# Predictions of a model fitted to DFT (not simulated directly)

BaSr$_7$Th$_4$H$_{32}$ [P2$_1$, #4] by ML-HSE06 → estimated band gap 3.10 eV
K3Cu2PaTe6 [P21] by ML-r2SCAN+rVV10 → estimated band gap 0.43 eV
MgAl$_2$SiP$_4$ [Pc, #7] by ML-r²SCAN → bulk modulus 83 GPa
(1 0 4) Ba$_4$TcO$_6$ surface [P4/mmm, #123] by ML-r²SCAN → ionization potential 2.28 eV
Ra$_2$Dy$_3$Sb$_3$O$_{16}$ [P-1, #2] by ML-r²SCAN → bulk modulus 104 GPa
ZnInCuHSe$_4$ [I-42d, #122] by ML-r²SCAN (remark: without LO-TO splitting) → highest zone-center phonon frequency 1394 cm⁻¹
Li2Sc3AlTeSe6 [P1], (-111) surface by ML-r2SCAN+rVV10 → ionization potential 5.77 eV
SmTcGe [P4/nmm, #129] by ML-r²SCAN → bulk modulus 103 GPa
(1 1 0) CsAuO surface [I4/mmm, #139] by ML-r²SCAN → ionization potential 3.12 eV
Sr$_3$Mg$_2$Zn [P4/mmm, #123] by ML-r²SCAN → plasma frequency 4.33 eV
CoAl(110)/In$_2$O$_3$(110) (bixbyite structure) stack by ML-r2SCAN+rVV10 with HSE06 band edges → electron barrier -0.42 eV
Cu$_2$TiO$_4$ [I4$_1$/amd, #141], point defect V$_{Ti}^{×}$, Ti-rich conditions by ML-r²SCAN → formation energy 12.26 eV
LuPtAu [P-62m, #189] by ML-r²SCAN → bulk modulus 138 GPa
TmCu3I3Cl3 [P-31m], interstitial H by an ML model of the study of a defect (r2SCAN+rVV10, against HSE06's band edges) (remark: further charges may be stable) → defect's formation energy in mid-gap, under the growth that favours it 1.25 eV
glassy Sb$_{0.33}$Se$_{0.28}$S$_{0.39}$ by ML-HSE06 (remark: a learned potential made the glass) → estimated gap without tail states 1.70 eV
Sc4CoGa [C2/c] by ML-r²SCAN → shear modulus 26.1 GPa